compound; space group; functional; remark; predicted energy band gap [eV]
PtAlO2; P63/mmc; ML-HSE06; -; 0.0
PrBiHf2O7; Cc; ML-HSE06; 4f levels left out; 4.9
MnZnSiO4; Pnma, orthorhombic; ML-HSE06; -; 3.6
Bi2AuCa4; R-3m, rhombohedral; ML-HSE06; -; 0.0